Estimates, from a fitted model

Columns: ML-estimated Debye temperature Θ_D [kelvins]; ML-estimated α_L [ppm/K]; ML-estimated modulus of rigidity [gigapascals]
V$_{0.6}$Mo$_{0.4}$B$_{2}$ is 960 6.6 227
LaNi4As12 is 350 11 63
AlRhTe$_{2}$ is 200 10 23.3
GdCoSb4 is 260 12 45.1
AlSe2Cl5O8 (space group P212121) is 210 29 8.1
Cu(NiS)2 is 320 14 39.5
Fe$_{2.92}$Ge$_{0.204}$Si$_{0.816}$Te$_{2}$ is 230 14 26.7
Sm3CuAl3O4 is 410 12 67
Co25Tl6O27 is 330 14 41.2
PtSn$_{2}$Li is 230 17 32.6
Ni$_{3}$TiF$_{10}$ is 450 12 42.5
DyOsB2 is 430 7.4 126
Ni3Si7S2O7 is 460 6.6 43.2
NiMn$_{2}$Sr$_{2}$As$_{2}$O$_{2}$ is 260 16 43.0
Nb$_{0.8}$V$_{0.2}$C is 790 7.9 204
Te$_{2}$Au$_{0.23}$Pd$_{0.77}$ is 200 14 25.4
Cu$_{6}$Rb$_{3}$S$_{2}$O$_{14}$ is 310 15 25.2
Sb$_{0.03}$W$_{0.97}$O$_{3}$ is 380 5.1 74
GdCrAs3 is 290 13 47.9
Ag$_{3}$SO$_{4}$F is 170 18 7.7
Rh$_{4}$ZrLa$_{4}$ is 190 11 21.6
La3(B3Fe4)2 is 430 9 77
Rh$_{2}$Cr$_{15}$S$_{15}$ is 350 13 37.9
Pb$_{12}$Sc is 110 25 10.9
Ir$_{4}$LaGe$_{12}$ is 250 10 38.7
Mn$_{1.29}$Hg$_{5}$B$_{2}$Ru$_{0.86}$ is 180 16 35.4
Fe$_{7}$Pt$_{2}$Pr is 300 11 54
Mo$_{5}$Ga$_{2}$Mg (space group I4/mcm, #140) is 390 9 88
Cu$_{2}$RbAs$_{2}$ is 210 30 18.4
Rb3Mn4P12O36 is 410 14 28.5
BiAs$_{2}$ (space group Fd$\bar{3}$m, #227) is 200 13 26.1
Pt$_{4}$Zn$_{4}$Gd$_{8}$Sr$_{13}$O$_{37}$ is 370 11 58